ML estimates for known or invented materials

Al₂Ga₂Mn₃ in No. 12 | ML-r2SCAN meta-GGA | mean linear thermal expansion at 300 K: 16.1 ppm/K
Ge₆Mn₆V in No. 191 | ML-r2SCAN meta-GGA | mean linear thermal expansion at 300 K: 13.4 ppm/K
Al₃Li in No. 194 | ML-r²SCAN, quasi-harmonic to first order | mean linear thermal expansion at 300 K by r2SCAN: 20.0 10⁻⁶/K
Ti2Zn3Ga3 in Pmmm | ML-r²SCAN, quasi-harmonic to first order | mean linear thermal expansion at 300 K by r2SCAN: 13.1 10⁻⁶/K
Se₄W₃ in No. 148 | ML-r2SCAN meta-GGA | mean linear thermal expansion at 300 K: 9.6 ppm/K
Ba2YMg7ZrAu in R-3m | ML-r²SCAN, quasi-harmonic to first order | mean linear thermal expansion at 300 K by r2SCAN: 16.1 10⁻⁶/K
Ca₅Ge₃Si₂Zn₅ in No. 6 | ML-r2SCAN meta-GGA | mean linear thermal expansion at 300 K: 15.8 ppm/K
tantalum oxide nitride in No. 14 | ML-r2SCAN meta-GGA | mean linear thermal expansion at 300 K: 4.4 ppm/K
PbBiTe3 in Pnma | ML-r2SCAN meta-GGA | mean linear thermal expansion at 300 K: 17.5 ppm/K
Ba₅MoN₄ in No. 125 | ML-r²SCAN, quasi-harmonic to first order | mean linear thermal expansion at 300 K by r2SCAN: 15.1 10⁻⁶/K
Ba₂O₁₅Sn₃Zr₅ in No. 167 | ML-r²SCAN, quasi-harmonic to first order | mean linear thermal expansion at 300 K by r2SCAN: 6.2 10⁻⁶/K
CoNiZn in Cmcm | ML-r²SCAN, quasi-harmonic to first order | mean linear thermal expansion at 300 K by r2SCAN: 14.0 10⁻⁶/K
Nb3NTe3 in P63/m | ML-r²SCAN, quasi-harmonic to first order | mean linear thermal expansion at 300 K by r2SCAN: 9.6 10⁻⁶/K
SrLa2O4 in Pnma | ML-r2SCAN meta-GGA | mean linear thermal expansion at 300 K: 13.2 ppm/K
InLa₃Te₆ in No. 36 | ML-r²SCAN, quasi-harmonic to first order | mean linear thermal expansion at 300 K by r2SCAN: 11.4 10⁻⁶/K
O₁₄S₇Ti₆Y₆ in No. 227 | ML-r²SCAN, quasi-harmonic to first order | mean linear thermal expansion at 300 K by r2SCAN: 9.8 10⁻⁶/K
BBe₄FeO₁₃Pt₃ in No. 4 | ML-r²SCAN, quasi-harmonic to first order | mean linear thermal expansion at 300 K by r2SCAN: 4.2 10⁻⁶/K
Ba2TiO4 in I4/mmm | ML-r²SCAN, quasi-harmonic to first order | mean linear thermal expansion at 300 K by r2SCAN: 12.0 10⁻⁶/K
C₈Mg₇Ni₂₄Ti in No. 25 | ML-r²SCAN, quasi-harmonic to first order | mean linear thermal expansion at 300 K by r2SCAN: 10.3 10⁻⁶/K
Pt₇Se₁₀Zr₃ in No. 51 | ML-r²SCAN, quasi-harmonic to first order | mean linear thermal expansion at 300 K by r2SCAN: 7.0 10⁻⁶/K
molybdenum monoboride in No. 141 | ML-r²SCAN, quasi-harmonic to first order | mean linear thermal expansion at 300 K by r2SCAN: 5.4 10⁻⁶/K
Ca₃Ge₄Rh₄ in No. 217 | ML-r²SCAN, quasi-harmonic to first order | mean linear thermal expansion at 300 K by r2SCAN: 10.3 10⁻⁶/K
FeMnSSi in No. 216 | ML-r2SCAN meta-GGA | mean linear thermal expansion at 300 K: 10.1 ppm/K
Nb₃S₃Se in No. 176 | ML-r²SCAN+rVV10, quasi-harmonic to first order | mean linear thermal expansion at 300 K by r2SCAN: 8.1 10⁻⁶/K
LaIn3Ga4Sb8 in P-1 | ML-r²SCAN+rVV10 | mean linear thermal expansion at 300 K: 7.6 ppm/K
magnesium silicon diphosphide in No. 14 | ML-r2SCAN meta-GGA | mean linear thermal expansion at 300 K: 5.1 ppm/K
Ca2ZnIn in P4/mmm | ML-r²SCAN, quasi-harmonic to first order | mean linear thermal expansion at 300 K by r2SCAN: 19.9 10⁻⁶/K
In₂SSn in No. 122 | ML-r²SCAN+rVV10 | mean linear thermal expansion at 300 K: 7.2 ppm/K
C₂PbSi in No. 160 | ML-r2SCAN meta-GGA | mean linear thermal expansion at 300 K: 4.9 ppm/K
Cd₃MgSe₄ in No. 215 | ML-r²SCAN, quasi-harmonic to first order | mean linear thermal expansion at 300 K by r2SCAN: 4.6 10⁻⁶/K
GeHf₄Si₇Ti₄ in No. 2 | ML-r²SCAN, quasi-harmonic to first order | mean linear thermal expansion at 300 K by r2SCAN: 8.2 10⁻⁶/K
AuCo₃ in No. 44 | ML-r²SCAN, quasi-harmonic to first order | mean linear thermal expansion at 300 K by r2SCAN: 14.2 10⁻⁶/K